Approximate values from a learned model (not first-principles results):

monolayer SnO on Cr(100) by ML-r2SCAN+rVV10 with HSE06 band edges (remark: this method failed a lab check) → electron barrier 1.98 eV
HfSiS/ML InSe junction by ML-r2SCAN+rVV10 with HSE06 band edges (remark: this method failed a lab check) → electron barrier 0.63 eV
Ag(100)/ML BiOI junction by ML-r2SCAN+rVV10 with HSE06 band edges (remark: this method failed a lab check) → electron barrier -0.57 eV
PdTe2/ML MoSi2N4 junction by ML-r2SCAN+rVV10 with HSE06 band edges (remark: this method failed a lab check) → electron barrier 1.09 eV